Surrogate-model predictions

Cmcm HfSi2(010) on Pm-3m ScPt3(100) was studied in ML-r²SCAN+rVV10, where its work per unit area to separate the interface into two free surfaces equals 4.6 J m⁻².